# Neural-network predictions for real and hypothetical materials (not calculations)

| crystal | symmetry | method | highest plasma frequency [eV] |
|---|---|---|---|
| monoclinic Cu₆Bi₆Te₅S₁₀ | C2/m | ML-r2SCAN+rVV10 | 2.24 |
| hexagonal U₃TiSb₅ | P6₃/mcm | ML-r2SCAN+rVV10 | 3.41 |
| rhombohedral PdZn₄Si | R-3 | ML-r2SCAN | 4.90 |
| monoclinic Ba₃PtIn₃ | C2/m | ML-r2SCAN | 3.69 |
| Ti2PtS4 | Imma | ML-r2SCAN | 1.79 |
| monoclinic NiAuSb₄ | P2₁/c | ML-r2SCAN | 4.31 |
| Sc11Ni4In9 | Cmmm | ML-r2SCAN | 4.02 |
| orthorhombic Mg₅Pd₆Al | Cmmm | ML-r2SCAN | 7.12 |
| orthorhombic Y₄Mn₂In₁₅Ga₅Fe₃ | Cmmm | ML-r2SCAN | 3.09 |
| tetragonal Hg₆Cd | P4/mmm | ML-r2SCAN | 6.50 |
| orthorhombic Nb₃Ni₄B₇ | Cmcm | ML-r2SCAN | 3.12 |
| monoclinic La₈IrRh₂ | C2/m | ML-r2SCAN | 2.46 |
| triclinic Cr₃MnNi₁₂ | P1 | ML-r2SCAN | 2.46 |
| orthorhombic Na₈Fe₂₁As₃₂P₃ | Cmce | ML-r2SCAN | 1.61 |
| hexagonal Si₂Mn₃Ru | P6₃/mmc | ML-r2SCAN | 2.90 |
| Mg7CrSn21Ir3 | Imm2 | ML-r2SCAN | 3.01 |
| tetragonal Ti₄MnCo₅ | P4/mmm | ML-r2SCAN | 3.78 |
| tetragonal CaAu₃Al₄ | P4/mmm | ML-r2SCAN | 6.83 |
| trigonal Ba₃Rh₂Ni₂Sb₄ | P-3m1 | ML-r2SCAN+rVV10 | 4.39 |
| orthorhombic Sm₂CoPt | Amm2 | ML-r2SCAN | 3.00 |
| monoclinic La₄Al₄Si₄Ni₃Pd₇ | P2/m | ML-r2SCAN | 4.16 |
| tetragonal AgY₅Al | P4/mmm | ML-r2SCAN | 2.32 |
| Er2NbCo2 | Immm | ML-r2SCAN | 3.72 |
| La4PtGa | C2/c | ML-r2SCAN | 2.58 |